Surrogate-model predictions

## HfZrO4 (Pc), lithium substituting for hafnium next to an yttrium atom occupying a zirconium site, an ordered alloy
ML-HSE06 results
neutral-state association energy: 1.18 eV

## m-HfO2, nearest-neighbor pair of a Be atom at an interstitial site and a La_Hf substitution
ML-predicted HSE06 results
remark: shallow levels aren't counted
transition level above valence band (+2/+1): 0.33 eV

## ZnTe (F-43m), Re migration by the interstitial mechanism, zinc-blende, charge +3
surrogate r2SCAN results
migration barrier: 1.04 eV

## α-quartz SiO2, one Li atom in place of a host Si atom and S occupying one O site side by side
ML-predicted HSE06 results
remark: shallow levels aren't counted
-1/-3 level, VBM-referenced: 5.47 eV